Surrogate-model predictions

crystal & system & theory & remark & (0/2−) CTL above the VBM [eV] \\
\hline
ferroelectric orthorhombic HfO$_{2}$ & substitutional lanthanum on the hafnium site neighboring substitutional boron on the hafnium site & ML-HSE06 hybrid DFT & shallow levels aren't counted & 1.49 \\